1. TaZn<sub>4</sub>Zr<sub>3</sub> (R-3m): ML-r2SCAN estimated bandgap energy 0.0 eV
2. C<sub>20</sub>H<sub>18</sub>Cr (P2<sub>1</sub>/c): ML-r²SCAN+rVV10 formation energy 0.0 eV atom⁻¹
3. Ba3MgRu2O9 (P63/mmc): ML-r2SCAN m<sub>h</sub>* 5 mₑ
4. MoO<sub>6</sub>Ra<sub>2</sub>Y (Immm): ML-r²SCAN+U m<sub>e</sub>* 1.0 mₑ
5. Ni<sub>71</sub>Zr<sub>29</sub> metallic glass: ML-r2SCAN (remark: a learned potential made the glass) energy of formation ΔE<sub>f</sub> -0.3 eV atom⁻¹
6. CaLa4Ru2 (P21/m), (31-1) surface: ML-r2SCAN WF 2.6 eV
7. amorphous Si10Sb19Te61Se10: ML-r²SCAN+D3 (remark: a learned potential made the glass) estimated bandgap without tail states 1.1 eV
8. BePt<sub>3</sub>Si<sub>4</sub> (I-4m2): ML-PBEsol formation energy -0.5 eV atom⁻¹
9. Ir7PtBe2Ga6 (P21): ML-r2SCAN intraband plasma frequency 3.9 eV
10. O<sub>19</sub>Sb<sub>6</sub>Te<sub>2</sub> (P6<sub>3</sub>/m), Sb<sub>Te</sub>, defect formation energy minimized over growth conditions: ML-r²SCAN+rVV10 with HSE06 band edges (remark: further charges may be stable) formation energy with the Fermi level at midgap 1.2 eV
11. a-B<sub>2</sub>O<sub>3</sub>-SiO<sub>2</sub>-Li<sub>2</sub>O (34.6 mol% B<sub>2</sub>O<sub>3</sub> and 15.8 mol% Li<sub>2</sub>O, balance SiO<sub>2</sub>): ML-r²SCAN with HSE06's shift (remark: a learned potential made the glass; this method failed a lab check) estimated Tauc gap energy E<sub>T</sub> 7.5 eV
12. Ga<sub>2</sub>HfN<sub>4</sub>Ti (R-3m): ML-PBEsol modulus of rigidity 100 GPa
13. a-Ta<sub>0.9</sub>Sc<sub>0.1</sub>O<sub>2.4</sub>: ML-r²SCAN+rVV10 (remark: a learned potential made the glass) density 7.3 g/cm^3
14. a-Se<sub>22</sub>Si<sub>11</sub>Te<sub>67</sub>: ML-r²SCAN+rVV10 (remark: a learned potential made the glass) density 5.0 g/cm^3
15. ZrO<sub>2</sub> with a crystalline Zr<sub>3</sub>WC<sub>4</sub> metal gate, with 4.5 interfacial O atoms per nm²: ML-r2SCAN (remark: a learned potential made the glass; this method failed a lab check) Φ<sub>m</sub>,eff 3.6 eV
16. MnOs<sub>2</sub>Si (Fm-3m): ML-r2SCAN formation energy -0.3 eV atom⁻¹
17. hexagonal GaN(11-20) contacted by cubic TmAu(110), lattice match 3: ML-r²SCAN+rVV10 with HSE06 band edges (remark: this method failed a lab check; 4f levels left out) φ<sub>Bn</sub> 1.1 eV
18. FeHf<sub>4</sub>Rh (P2/m): ML-r2SCAN intraband plasma frequency 3.1 eV
19. Cu3Au(111) on KCl(001) (rock salt structure): ML-r²SCAN+rVV10 (remark: this method failed a lab check) work of separation 0.4 J m-2
20. Al<sub>0.0625</sub>Ga<sub>0.9375</sub>P<sub>0.5</sub>Sb<sub>0.5</sub>/Ga<sub>0.875</sub>In<sub>0.125</sub>As heterojunction (substrate: Si<sub>0.75</sub>Ge<sub>0.25</sub>(001)): ML-HSE06 + SOC (remark: this method failed a lab check) band offset VBM(Al<sub>0.0625</sub>Ga<sub>0.9375</sub>P<sub>0.5</sub>Sb<sub>0.5</sub>) − VBM(In<sub>0.125</sub>Ga<sub>0.875</sub>As) 0.3 eV
21. a-As<sub>11</sub>Se<sub>13</sub>Te<sub>76</sub>: ML-HSE06 (remark: a learned potential made the glass) estimated bandgap without tail states 1.2 eV
22. a-SiO<sub>2</sub>/a-HfO<sub>2</sub> interface with Sn–In oxide interlayer (cation ratio 75:25): ML-r2SCAN (remark: a learned potential made the glass; this method failed a lab check; the HfO2 is largely crystalline) shift in threshold voltage -0.04 V
23. Al<sub>17</sub>Ta<sub>4</sub> (C2/c): ML-r2SCAN intraband plasma frequency 2.8 eV
24. Cd(10-10)/1L-InSe contact: ML-r²SCAN+rVV10 with HSE06 band edges (remark: this method failed a lab check) φ<sub>Bn</sub> 0.1 eV
25. a-Hf<sub>0.79</sub>Lu<sub>0.12</sub>La<sub>0.09</sub>O<sub>1.895</sub>: ML-r2SCAN (remark: a learned potential made the glass) static k value 19
26. Ca<sub>3</sub>F<sub>3</sub>N(111) (P2<sub>1</sub>/m), from the bulk band edges: ML-r2SCAN E<sub>vac</sub> − E<sub>VBM</sub> 3.2 eV
27. K<sub>5</sub>NbO<sub>5</sub> (Pbcm), K_Nb–Nb_K double antisite, charge: 0: ML-r2SCAN site-exchange energy for two neighboring atoms 3.1 eV
28. Be<sub>4</sub>LiP<sub>3</sub> (P2<sub>1</sub>): ML-r2SCAN low-frequency dielectric constant 16
29. RhV<sub>7</sub>(100) (I4/mmm): ML-r2SCAN specific surface energy 2.8 J m-2
30. Ru<sub>2</sub>Sc (Fd-3m): ML-HSE06 estimated bandgap energy 0.0 eV
31. GaSe<sub>2</sub>Tl (R-3m), temperature: 300: ML-r²SCAN+rVV10 average LTC at 300 K excluding isotope scattering, from r2SCAN Boltzmann transport calculations 0.9 W m-1 K-1
32. a-Zn<sub>0.82</sub>Zr<sub>0.18</sub>O<sub>1.18</sub>: ML-r2SCAN (remark: a learned potential made the glass) static k value 15